At the ML-r2SCAN level, a neutral Nb vacancy (V(Nb)) in NiAl6Nb2O15 [No. 14] (under niobium-rich conditions) shows a formation enthalpy of 15.0 eV.

At the ML-r2SCAN level, a neutral N vacancy in HfTi2N3 [C2/m] (N-rich) shows a formation enthalpy of 3.3 eV.

At the ML-r2SCAN level, a neutral Ge vacancy (V(Ge)) in Ti2GeN [No. 194] (under germanium-rich conditions) shows a formation enthalpy of 1.4 eV.

At the ML-r2SCAN level, a neutral Te vacancy (V(Te)) in Cu2K4Te2S [No. 121] (under tellurium-rich conditions) shows a formation enthalpy of 3.7 eV.

At the ML-r2SCAN+rVV10 level, a neutral As vacancy in TeAs2WS2O16 [C2/m] (As-rich) shows a formation enthalpy of 7.4 eV.

At the ML-r2SCAN+rVV10 level, a neutral Sn vacancy (V(Sn)) in SnMnCu2SeS3 [No. 8] (under tin-rich conditions) shows a formation enthalpy of 3.2 eV.

At the ML-r2SCAN level, a neutral F vacancy (V(F)) in Ag3GaK3Cs3F15 [No. 143] (under fluorine-rich conditions) shows a formation enthalpy of 1.8 eV.

According to ML-r2SCAN+U, a neutral O vacancy in Sc4Mo2O13 [C2/m] (O-rich) has a formation enthalpy of 0.1 eV.

According to ML-r2SCAN, a neutral Ba vacancy (V(Ba)) in Gd2BaO4 [No. 227] (under barium-rich conditions) has a formation enthalpy of 9.0 eV.

According to ML-r2SCAN, a neutral O vacancy (V(O)) in Ti3Ca5O12 [No. 189] (under oxygen-rich conditions) has a formation enthalpy of 0.3 eV.

At the ML-r2SCAN level, a neutral Si vacancy (V(Si)) in Ag3Si2 [No. 166] (under silicon-rich conditions) shows a formation enthalpy of 0.2 eV.

At the ML-r2SCAN level, a neutral N vacancy (V(N)) in In4Hf2S9N3 [No. 43] (under nitrogen-rich conditions) shows a formation enthalpy of 1.0 eV.